| compound | theory | remark | hole barrier from the first layer into the second [eV] |
|---|---|---|---|
| BaGe₀.₅Sn₀.₅O₃/BaSnO₃ heterojunction, coherently strained to (001)-oriented BaSnO₃ | an ML model of a dielectric-dependent hybrid+SOC | this method failed a lab check | 0.46 |
| PbGe₀.₅Hf₀.₅O₃/KNbO₃ heterojunction, coherently strained to (001)-oriented CaZrO₃ | an ML model of a dielectric-dependent hybrid+SOC | this method failed a lab check | 0.64 |
| SrGe₀.₇₅Zr₀.₂₅O₃/AgNbO₃ heterojunction, coherently strained to (001)-oriented LaGaO₃ | an ML model of a dielectric-dependent hybrid+SOC | this method failed a lab check | -1.01 |
| β-Ga₁.₇₅Al₀.₂₅O₃/β-Ga₁.₅In₀.₅O₃ heterojunction, coherently strained to (001)-oriented β-Al₀.₇₅Ga₁.₂₅O₃ | an ML model of a dielectric-dependent hybrid+SOC | this method failed a lab check | -0.20 |